# Surrogate-model predictions for known or invented materials

compound, space group, system, functional, remark, result
potassium lithium sulfide (KLiS), P4/nmm, "v(S) center, at the chemical potential limit most favorable to the defect", ML-r2SCAN with HSE06 band edges, further charges may be stable, formation energy with Fermi level at valence band top (charge +2) -3.54 eV
zinc indium bismuth oxide (ZnInBiO4), P63/m, "v(In)^0 center, under indium-rich conditions", ML-r²SCAN, -, unrelaxed formation energy 9.9 eV